Rough figures, taken from calculations and perturbed at random

Q: What does approximate HSE06 give for N_O–P_Si in α-quartz SiO2?
A: The binding energy (positive if they attract) (Fermi level at mid-gap) is 2.49 eV.

Q: What does approximate HSE06 give for Ti on Hf's site next to interstitial H in monoclinic HfO2 [P21/c]?
A: The binding energy (positive if they attract) (Ti_Hf(-1) + H_i(+1) → Ti_Hf–H_i(0)) is 0.53 eV.

Task: estimate the approximate r2SCAN result for nitrogen hopping between interstitial positions in corundum Al2O3 [R-3c, rhombohedral] (q = +3) (remark: r2SCAN's barrier changed by +0.36 eV from the smaller supercell to the larger, so it may not be converged in the cell's size).
Answer: migration barrier (in all three dimensions) 3.53 eV

Task: estimate the approximate r2SCAN result for diffusion of silicon-site selenium via silicon vacancies in 4H-SiC [P63mc, hexagonal] (q = -2).
Answer: migration barrier (within the (0 0 1) plane) 4.75 eV

Task: estimate the approximate HSE06 result for O on N's site next to O on N's site in wurtzite AlN [P63mc].
Answer: binding energy (positive if they attract) (between neutral defects) 0.98 eV

Task: estimate the approximate HSE06 result for Mg on Zr's site next to Y on Zr's site in monoclinic ZrO2 [P21/c].
Answer: transition level above valence band (-1/-3) 0.97 eV